Compound & Symmetry & Theory & Energy of formation [eV per atom] \\
\hline
strontium tin sulfide (SrSn2S4) & Pnma & ML-r2SCAN+rVV10 & -1.05 \\
silver cobalt selenide (AgCoSe2) & R3m & ML-r2SCAN+rVV10 & -0.21 \\
Ba2SrIn7Cu2 & R3m & ML-r2SCAN & -0.40 \\
MnIn2TeO8 & Pm & ML-r2SCAN+U & -1.66 \\
Sr2CaCu4Ga3 & P-4m2 & ML-r2SCAN & -0.25 \\
double perovskite Sr2TmSbO6 & - & ML-r2SCANh & -3.00 \\
manganese mercury zinc selenide (MnHg18Zn17Se36) & I-4 & ML-HSEsol & -0.56 \\
Sr5Ta4O15 & P-3c1 & ML-r2SCANh & -3.34 \\
magnesium molybdenum antimonide (MgMoSb6) & P4/mmm & ML-r2SCAN & 0.04 \\
YCo4Si2 & P42/mnm & ML-r2SCAN & -0.42 \\
rhodium ruthenium fluoride (RhRuF6) & P312 & ML-r2SCAN & -1.81 \\
Fe-Co-Ni compound Fe5Co2Ni & P4/mmm & ML-r2SCAN & -0.11 \\